Estimated by a model fitted to DFT

LaNi2(100) grown on La2Sn2O7(100)
functional: ML-predicted r2SCAN+rVV10
remark: this method failed a lab check: work of separation
separation work: 4.28 J/m²

Co2AlSi2(11-20) grown on Ba3As2O8(01-12)
functional: ML-predicted r2SCAN+rVV10
remark: this method failed a lab check: work of separation
separation work: 0.78 J/m²

Mg(0001) grown on CaAg(010)
functional: ML-predicted r2SCAN+rVV10
separation work: 1.1 J/m²

NiSi(111) grown on Cu2SiS3(010)
functional: ML-predicted r2SCAN+rVV10
remark: this method failed a lab check: work of separation
separation work: 1.68 J/m²